Properties predicted by machine learning for real and hypothetical materials.

When the point defect v_Ca (q = 0) in tetragonal CaGaSc [P4/nmm, tetragonal] (Ca-rich limit) is calculated with ML-DFT (r2SCAN), the E_form is 2.20 eV. When the point defect v_N (q = 0) in monoclinic C8H5CuN2O2 [P21/c, monoclinic] (N-rich limit) is calculated with ML-DFT (r2SCAN), the E_form is 1.61 eV. When the point defect v_O (q = 0) in monoclinic Ce2F10H10O2S2 [C2/c, monoclinic] (O-rich limit) is calculated with ML-r2SCAN+rVV10, the E_form is 2.81 eV. We ran ML-r2SCAN+U on the point defect v_K (q = 0) in monoclinic F6InK3 [P21/c, monoclinic] (K-rich limit) and found that its E_form is 7.41 eV. We ran ML-DFT (r2SCAN) on the point defect v_O (q = 0) in monoclinic Ba2O7Pa2 [P21, monoclinic] (O-rich limit) and found that its E_form is 5.83 eV. We ran ML-hybrid DFT (HSE06) on a neutral Se vacancy in RbCa4AgSb2Se2 [Pmmn] (Se-rich) and found that its E_form is 4.99 eV. When the point defect v_Sn (q = 0) in orthorhombic MnSn2Zr [Immm, orthorhombic] (Sn-rich limit) is calculated with ML-DFT (r2SCAN), the E_form is 1.62 eV. When the point defect v_Se (q = 0) in tetragonal AuSe4Si5 [I4/mmm, tetragonal] (Se-rich limit) is calculated with ML-r2SCAN+rVV10, the E_form is 1.82 eV. When the point defect v_S (q = 0) in monoclinic OsSSe [P21/c, monoclinic] (S-rich limit) is calculated with ML-r2SCAN+rVV10, the E_form is 4.29 eV. We ran ML-DFT (r2SCAN) on a neutral O vacancy in InAlO3 [R3c] (O-rich) and found that its E_form is 5.10 eV. We ran ML-DFT (r2SCAN) on the point defect v_O (q = 0) in monoclinic Ca2O8Ti3 [C2/m, monoclinic] (O-rich limit) and found that its E_form is 5.83 eV. We ran ML-DFT (r2SCAN) on the point defect v_Sn (q = 0) in monoclinic AgCa3Sn3 [C2/m, monoclinic] (Sn-rich limit) and found that its E_form is 1.66 eV.